These calculated values have been blurred a little, so none is exact

Q: What does approximate HSE06 give for a single Si atom replacing C immediately neighbouring Cl on the C sublattice in 4H-SiC?
A: The ε(+3/+2) referenced to the valence band edge is 1.48 eV.

Q: What does approximate HSE06 give for Ti at a Si site next to interstitial H in β-Si3N4 [P63/m]?
A: The transition level above valence band (-1/-2) is 4.57 eV.

Task: estimate the approximate HSE06 result for substitutional Ag on the Zn sublattice paired with a H atom at an interstitial site in wurtzite ZnO.
Answer: binding energy (positive if they attract) (Fermi level at mid-gap) 1.46 eV

Q: What does approximate HSE06 give for a vacancy of Se next to a vacancy of Zn in zinc-blende ZnSe?
A: The binding energy (positive if they attract) (v_Se(+2) + v_Zn(-2) → v_Se–v_Zn(0)) is 2.36 eV.